Output of a DFT surrogate (not simulated directly).

Ni5RuPt4 in Cmmm by ML-r²SCAN → shear modulus 105 GPa
Rh(001)/Sb2O3(100) (valentinite structure) by ML-r²SCAN+rVV10 with HSE06 band edges → ΦBn 1.60 eV